Estimates for ideal, clean interfaces

| Compound | Functional | Work of interfacial separation [J/m^2] |
|---|---|---|
| cubic Nb3Sn(111) on top of orthorhombic IrSi(010) | ML-estimated r2SCAN+rVV10 | 3.94 |
| orthorhombic Ca2Si(001) on top of orthorhombic BaTiO3(100) | ML-estimated r2SCAN+rVV10 | 2.12 |